Values estimated by a neural network for real and hypothetical materials:

Task: estimate the ML-r2SCAN+rVV10 result for BaAgCrTe$_{3}$ (P2$_{1}$/m).
Answer: glass limit of κ$_{lat}$ 0.397 W/m·K

Task: estimate the ML-r²SCAN result for Cd$_{3}$GaInSe$_{6}$ (R3).
Answer: real part of the refractive index 2.53

Task: estimate the ML-r2SCAN+rVV10 result for zirconium tungstate (Cmmm).
Answer: cohesive energy (E$_{coh}$) 6.83 eV atom⁻¹

Task: estimate the ML-r²SCAN result for Ti$_{4}$C$_{2}$O (C2/m).
Answer: smallest principal Drude plasma energy ħω_p 2.63 eV

Q: What does ML-r²SCAN give for CuCd$_{2}$AlPo$_{4}$ (I-42m) (300 K)?
A: The median lifetime of the phonons responsible for heat conduction is 60 ps.

Q: What does ML-r2SCAN+rVV10 give for Al$_{2}$SnS (I-42d)?
A: The universal elastic anisotropy (A$_{U}$) is 0.99.

Task: estimate the ML-r²SCAN result for Ag$_{8}$Ge$_{2}$Pt$_{3}$Au$_{3}$ (I4mm).
Answer: density of states at the Fermi energy including spin-orbit interaction 0.304 per eV per atom

Task: estimate the ML-r2SCAN+U result for Sr2CdMoO6 (I-42d).
Answer: max. phonon frequency 843 1/cm